Predictions of a model fitted to DFT for known or invented materials (not first-principles results).

Q: What does ML-DFT (r2SCAN) give for VCu3Sb3Se3S (P-42m)?
A: The plasma frequency is 1.86 eV.